ML-r2SCAN predicts that CeTeO5 in C2/c has a hole mass of 1.96 m_e.
ML-r²SCAN+rVV10 gives ordered Sn$_{0.8}$Ge$_{0.2}$Se in I4 a hole mass of 0.144 m_e.
ML-r2SCAN predicts that InLa$_{5}$S$_{8}$ in I$\bar{4}$ has a hole mass of 0.89 m_e.
ML-r2SCAN predicts that BiPO4 in I41/amd has a hole mass of 1.23 m_e.
ML-r²SCAN+rVV10 predicts that C$_{20}$H$_{26}$As$_{4}$ZnO$_{8}$ in P$\bar{1}$ has a hole mass of 8.8 m_e.
ML-r2SCAN predicts that Ga$_{2}$Al$_{4}$Ta$_{3}$Sm$_{3}$O$_{21}$ in Cmce has a hole mass of 3.5 m_e.
ML-r²SCAN+U gives Co$_{3}$Ca$_{5}$O$_{13}$ in P1 a hole mass of 10.8 m_e.
ML-r²SCAN+rVV10 predicts that Tl$_{35}$MgI$_{22}$Br$_{15}$ in P$\bar{1}$ has a hole mass of 0.80 m_e.
ML-r²SCAN+rVV10 predicts that FeTeCl in P2$_{1}$/c has a hole mass of 2.33 m_e.
ML-r²SCAN+rVV10 gives C$_{4}$H$_{10}$N$_{4}$O$_{6}$ in P2$_{1}$/c a hole mass of 8.9 m_e.
ML-r²SCAN, averaged at 300 K, over all directions gives Ca3PbTi4O12 in Pm a mean hole mass of 1.56 mₑ.
ML-r2SCAN predicts that Cu$_{6}$Lu$_{10}$Ca$_{9}$Li$_{10}$Ba$_{3}$O$_{37}$ in Cm has a hole mass of 7.4 m_e.